# Output of a DFT surrogate for materials that may not exist (not calculations)

Within ML-r2SCAN meta-GGA, Ba3Pd2Pt2Ru4 (space group Immm) is found to have an interband contribution to ε<sub>2</sub> at 1.5 eV of 25.
MgNiN (space group P4<sub>2</sub>/mmc, #131) was studied in ML-r2SCAN meta-GGA, where its interband contribution to ε<sub>2</sub> at 1.5 eV equals 4.1.
Within ML-r2SCAN meta-GGA, NiAgPdPt9 (space group I-4m2) is found to have an interband contribution to ε<sub>2</sub> at 1.5 eV of 36.
Within ML-r²SCAN+rVV10, AsNbSe<sub>4</sub> (space group C2/m, #12) is found to have an interband contribution to ε<sub>2</sub> at 1.5 eV of 15.
Within ML-r2SCAN meta-GGA, MoCrCoRu (space group Pmmm, #47) is found to have an interband contribution to ε<sub>2</sub> at 1.5 eV of 49.
ZrRhGa<sub>4</sub> (space group Cmcm, #63) was studied in ML-r2SCAN meta-GGA, where its interband contribution to ε<sub>2</sub> at 1.5 eV equals 31.
Within ML-r2SCAN meta-GGA, Ba2PtMg6Ga (space group I4/mmm) is found to have an interband contribution to ε<sub>2</sub> at 1.5 eV of 21.
Na9Li3Cu8O16 (space group Cm) was studied in ML-r2SCAN meta-GGA, where its interband contribution to ε<sub>2</sub> at 1.5 eV equals 2.1.
OsN2 (space group Pmmn) was studied in ML-r2SCAN meta-GGA, where its interband contribution to ε<sub>2</sub> at 1.5 eV equals 20.
Within ML-r2SCAN meta-GGA, La<sub>6</sub>AuZn<sub>2</sub> (space group Fmmm, #69) is found to have an interband contribution to ε<sub>2</sub> at 1.5 eV of 30.
Th2PIn (space group R-3m) was studied in ML-r2SCAN meta-GGA, where its interband contribution to ε<sub>2</sub> at 1.5 eV equals 22.
Within ML-r2SCAN meta-GGA, Ti<sub>2</sub>ScN (space group P6<sub>3</sub>/mmc, #194) is found to have an interband contribution to ε<sub>2</sub> at 1.5 eV of 20.
Ta<sub>4</sub>Mn<sub>2</sub>O (space group Fd-3m, #227) was studied in ML-r2SCAN meta-GGA, where its interband contribution to ε<sub>2</sub> at 1.5 eV equals 33.
Mg4HfBi2 (space group R-3m) was studied in ML-r²SCAN+rVV10, where its interband contribution to ε<sub>2</sub> at 1.5 eV equals 19.
Nb5Ga4N4 (space group I4/m) was studied in ML-r2SCAN meta-GGA, where its interband contribution to ε<sub>2</sub> at 1.5 eV equals 28.
Within ML-r2SCAN meta-GGA, O<sub>4</sub>Pt<sub>15</sub>In (space group P4/mmm, #123) is found to have an interband contribution to ε<sub>2</sub> at 1.5 eV of 31.